Machine-learning estimates, not calculations

N on the O sublattice next to substitutional As on the O site in m-HfO2 was studied in ML-estimated HSE06 (remark: shallow levels aren't counted), where its +8/+6 charge-state transition energy above the VBM equals 0.39 eV.